Estimated by a model fitted to DFT

| formula | functional | remark | result |
|---|---|---|---|
| LiCl(100)/NdScO3(101) interface | ML-predicted r2SCAN+rVV10 | - | work per unit area to separate the interface into two free surfaces 0.9 J/m2 |
| Sb2Te(0001)/Hf3Te2(001) interface | ML-predicted r2SCAN+rVV10 | - | work per unit area to separate the interface into two free surfaces 0.3 J/m2 |
| NbB2(10-11)/Na2Te(111) interface | ML-predicted r2SCAN+rVV10 | this method failed a lab check: work of separation | work per unit area to separate the interface into two free surfaces 0.7 J/m2 |
| Nb(110)/NdN(100) interface | ML-predicted r2SCAN+rVV10 | this method failed a lab check: work of separation | work per unit area to separate the interface into two free surfaces 2.3 J/m2 |
| Cd(0001) on NaTaO3(120) | ML-predicted r2SCAN+rVV10 | this method failed a lab check: a work of adhesion's change between two substrates | reversible work per unit area to separate the interface into two free surfaces 0.4 J/m2 |
| NbSe2(0001)/BaCl2(001) interface | ML-predicted r2SCAN+rVV10 | this method failed a lab check: work of separation | work per unit area to separate the interface into two free surfaces 0.3 J/m2 |
| P41212 TeO2(110) on Ama2 Sr2GeSe4(100) | ML-predicted r2SCAN+rVV10 | - | work per unit area to separate the interface into two free surfaces 1.1 J/m2 |
| Ta4AlC3(0001)/CuInS2(101) interface | ML-predicted r2SCAN+rVV10 | this method failed a lab check: work of separation | work per unit area to separate the interface into two free surfaces 2.7 J/m2 |